| formula | space group | method | remark | result |
|---|---|---|---|---|
| amorphous gallium-germanium-antimony-sulfur (8 at.% Ga, 5 at.% Ge, 56 at.% Sb and 31 at.% S) | - | ML-r²SCAN+rVV10 | a learned potential made the glass | mean coordination 3.0 |
| Ac3La5Se8 | R-3m | ML-r²SCAN | - | colour CIELAB (L*) 57.4 |
| ordered RaSe0.5S0.5 | R-3m | ML-r²SCAN+rVV10 | - | predicted least direct gap 2.69 eV |
| Mo5W4Zr | P4/mmm | ML-r²SCAN | - | bulk over shear modulus 2.17 |